Estimates from a network trained on simulations for known or invented materials

compound & theory & interfacial energy γ [J m⁻²] \\
\hline
Ti$_{3}$Ir contact on ZnTe(110) & ML-DFT-r2SCAN & 0.50 \\
ZrN contact on InGaP$_{2}$(001) & ML-DFT-r2SCAN & 1.26 \\
ScAg contact on Cd$_{2}$SeTe(110) & ML-DFT-r2SCAN & -1.00 \\
Mo3Si on ZnTe(110) & ML-DFT-r2SCAN & 1.77 \\
HfSi on AlN(0001) & ML-DFT-r2SCAN & 2.26 \\
GdB$_{6}$ contact on 6H-SiC(000-1) & ML-DFT-r2SCAN & 2.21 \\
AuZn contact on GaP(001) & ML-DFT-r2SCAN & 0.76 \\
ZrGe$_{2}$ contact on diamond(111) & ML-DFT-r2SCAN & 2.72 \\